Estimates from a network trained on simulations for real and hypothetical materials:

With ML-r2SCAN+rVV10, we obtain for Sr2Zn2As3 (C2/m) a modulus of rigidity of 37.0 GPa.
Calculations on K2V2O5 (Pbam, No. 55) with ML-r2SCAN meta-GGA yield a modulus of rigidity of 28.8 GPa.
With ML-r2SCAN meta-GGA, we obtain for LaMn6S4 (P-6m2, No. 187) a modulus of rigidity of 42.1 GPa.
Calculations on Ti3Zn4 (R-3, No. 148) with ML-r2SCAN meta-GGA yield a modulus of rigidity of 46.6 GPa.
Calculations on Y10Ca3Sb4 (I4/mmm, No. 139) with ML-r2SCAN meta-GGA yield a modulus of rigidity of 30.8 GPa.
With ML-DFT-LDA, we obtain for LiV2Co2NiB3 (P2_1/c, No. 14) a modulus of rigidity of 135 GPa.
With ML-r2SCAN meta-GGA, we obtain for Mn2ZnSi (P4/mmm, No. 123) a modulus of rigidity of 80 GPa.
Calculations on Sr6GeRu3SbO18 (P1, No. 1) with ML-r2SCAN meta-GGA yield a modulus of rigidity of 76 GPa.
Calculations on Li2AcIn3Co2O12 (P3, No. 143) with ML-r2SCAN+U yield a modulus of rigidity of 63 GPa.
With ML-r2SCAN meta-GGA, we obtain for PdN6O14 (P2_1/c, No. 14) a modulus of rigidity of 7.1 GPa.
Calculations on Ba2CuAl7 (P4mm) with ML-r2SCAN+rVV10 yield a modulus of rigidity of 40.6 GPa.
Calculations on Sn7Mn4O15 (I4/mmm, No. 139) with ML-r2SCAN+U yield a modulus of rigidity of 42.2 GPa.
With ML-r2SCAN+rVV10, we obtain for C16H10S2 (P-1) a modulus of rigidity of 5.4 GPa.
With ML-r2SCAN+rVV10, we obtain for C6H6Br2 (P21/c) a modulus of rigidity of 5.2 GPa.
Calculations on ZnTa2S6 (P-31m, No. 162) with ML-r2SCAN meta-GGA yield a modulus of rigidity of 20.0 GPa.
Calculations on Nd2YTiRh2 (R32, No. 155) with ML-r2SCAN meta-GGA yield a modulus of rigidity of 16.4 GPa.
With ML-r2SCAN+rVV10, we obtain for Rh2PtBi2As (P63/mmc) a modulus of rigidity of 38.8 GPa.
Calculations on NaVSiO4 (Pnma, No. 62) with ML-r2SCAN+U yield a modulus of rigidity of 69 GPa.
Calculations on CuCd2AlTe4 (I-42m, No. 121) with ML-r2SCAN meta-GGA yield a modulus of rigidity of 18.8 GPa.
With ML-r2SCAN+rVV10, we obtain for C11H12OS2 (P-1, No. 2) a modulus of rigidity of 5.4 GPa.
Calculations on Mg2Ni3Rh (P6_3/mmc, No. 194) with ML-r2SCAN meta-GGA yield a modulus of rigidity of 63 GPa.
Calculations on RbBa2TaO5 (Immm, No. 71) with ML-r2SCAN meta-GGA yield a modulus of rigidity of 34.8 GPa.
Calculations on Mg5ZnGa2 (I4/mmm, No. 139) with ML-r2SCAN meta-GGA yield a modulus of rigidity of 20.6 GPa.
With ML-r2SCAN meta-GGA, we obtain for ZrIrZn11 (P4bm, No. 100) a modulus of rigidity of 51 GPa.